Neural-network predictions for known or invented materials

Li3LaO3 [R-3] | ML-r2SCAN+rVV10 shifted to the HSE06 gap | refractive index at 589 nm (across c): 1.87
Na3Rb(NO3)4 [R32] | ML-r2SCAN shifted to the HSE06 gap | Abbe number: 41.4
tantalum aluminum nitride (Ta4AlN3) [P6_3/mmc] | ML-DFT (r2SCAN) | elastic constant (C44): 176.0 GPa
CoAl(110) on Li2CO3(001) | ML-r2SCAN+rVV10 (remark: this method failed a lab check) | work of adhesion (at most twice the metal's surface energy): 0.379 J/m²